# Output of a DFT surrogate for real and hypothetical materials (not first-principles results)

- Nd$_2$ZnHfO$_6$ (space group #14): ML-r²SCAN A^U 0.29
- Y3PbC (space group Pm-3m): ML-r²SCAN A^U 0.054
- Mg$_4$Zn (space group #87): ML-r²SCAN A^U 6.0
- Na$_4$B$_5$C$_5$ (space group #12): ML-r²SCAN A^U 5.0